LiZr2S4 in No. 227 / ML-r2SCAN meta-GGA / modulus of rigidity: 24.6 GPa
Pt2WO6 in No. 8 / ML-r2SCAN+U / modulus of rigidity: 60 GPa
HgCaSeS in No. 24 / ML-r2SCAN+rVV10 / modulus of rigidity: 9.6 GPa
Mo3SiO8 in No. 115 / ML-r2SCAN+U / modulus of rigidity: 126 GPa
Zn3ZrS5 in No. 31 / ML-r2SCAN+rVV10 / modulus of rigidity: 27.6 GPa
BaPdAl9 in P63/mmc / ML-r2SCAN meta-GGA / modulus of rigidity: 37.5 GPa
YZrSe3 in No. 65 / ML-r2SCAN+rVV10 / modulus of rigidity: 39.9 GPa
Rb2Zr2S3 in No. 166 / ML-r2SCAN meta-GGA / modulus of rigidity: 19.4 GPa
YCuSb in No. 187 / ML-r2SCAN meta-GGA / modulus of rigidity: 48.6 GPa
LaRuN in No. 69 / ML-r2SCAN+rVV10 / modulus of rigidity: 45.6 GPa
EuMoSbO7 in No. 147 / ML-r2SCAN+rVV10 / modulus of rigidity: 38.9 GPa
SrThPd2P2 in No. 194 / ML-r2SCAN meta-GGA / modulus of rigidity: 43.7 GPa
Er2Be3Pt4 in No. 13 / ML-r2SCAN meta-GGA / modulus of rigidity: 53 GPa
La2Ag3NiTa4 in No. 115 / ML-r2SCAN meta-GGA / modulus of rigidity: 27.7 GPa
Cs2Bi4Te5IrPt10 in No. 42 / ML-r2SCAN+rVV10 / modulus of rigidity: 17.0 GPa
Zr2MnAu4As4 in No. 1 / ML-r2SCAN meta-GGA / modulus of rigidity: 28.8 GPa